formula; space group; system; functional; remark; result
TiV2Rh; F-43m; -; ML-r²SCAN; -; G-modulus 79 GPa
a-Ge–Si (91 at.% Ge and 9 at.% Si); -; -; ML-r²SCAN+rVV10; a learned potential made the glass; formation energy per atom 0.20 eV/atom
potassium trifluoromethoxide; P21/c; -; ML-r²SCAN; -; total (electronic + ionic) dielectric constant 4.46
Fe2BaSiP; Pm; -; ML-GGA-PBEsol; -; bulk modulus 90 GPa
a-Ni–N–O (76 at.% Ni, 15 at.% N and 9 at.% O, ρ = 2.511 g/cm³); -; -; ML-r²SCAN; a learned potential made the glass; low-frequency dielectric constant 16.2
Cu3TeAs7; P21/m; -; ML-HSE; -; predicted band gap 0.75 eV
manganese aluminum germanide; P4/nmm; Al–Ge antisite pair, charge: 0; ML-r²SCAN; -; close anti-site pair energy 0.64 eV
a-SiWTiGeOx (Si:W:Ti:Ge = 39:26:22:13); -; -; ML-r²SCAN with HSE06's shift; "a learned potential made the glass; this method failed a lab check"; predicted band gap energy by the Tauc method 4.38 eV
In2K2PtPd3Ba2(116) surface; P-4m2; -; ML-r²SCAN; -; surface energy σ 0.43 J/m2
In7As5Te3(010) surface; Cm; -; ML-r²SCAN; -; surface energy σ 0.47 J/m2
kesterite SnZnAg2Te4; -; Te antisite on the Ag site (Te_Ag); ML-r²SCAN+rVV10 with HSE06 band edges; further charges may be stable; (+1/0) CTL above the VBM 0.50 eV
MnNi6O8; Fm-3m; -; ML-r²SCAN; -; predicted band gap 1.78 eV
AlPtSi; P42/mmc; -; ML-r²SCAN; -; bulk modulus 164 GPa
CrBr2Cl; C2/m; (001) surface; ML-r²SCAN+rVV10; -; surface energy σ 0.11 J/m2
hafnium silicon telluride; P4/nmm; -; ML-r²SCAN; -; electron-phonon resistivity at 300 K 17.2 uOhm cm
AgRbH2; I-42d; -; ML-HSE; -; predicted band gap 3.24 eV
Ga9Sb5Te6; Pmm2; temperature: 300; ML-r²SCAN+rVV10; -; isotropic average of the lattice thermal conductivity tensor at room temperature without isotopic disorder (phonon Boltzmann equation, r2SCAN meta-GGA) 4.7 W/(m K)
Sc4FeS8; C2/m; Fe–Sc antisite pair, charge: 0; ML-r²SCAN; -; close anti-site pair energy 0.80 eV
RuCuO4; P21/c; -; ML-HSE; -; predicted band gap 0.23 eV
a-B0.8Zr0.2O1.16N0.29 on GaN; -; -; ML-r²SCAN with hybrid band edges; "a learned potential made the glass; this method failed a lab check"; electron tunneling barrier 3.10 eV
Mo5PdZn2B2; P4/mbm; neutral Mo vacancy, Mo-rich; ML-r²SCAN; -; formation enthalpy 2.11 eV
RuMnNbGe; F-43m; -; ML-r²SCAN; -; G-modulus 113 GPa
monolayer MoSi2N4 on NiTe2; -; -; ML-r²SCAN+rVV10 with HSE06 band edges; this method failed a lab check; Ec − EF at the interface 0.95 eV
GaNaCl3; P21/c; -; ML-r²SCAN+rVV10; -; electron effective mass m* 2.9 m0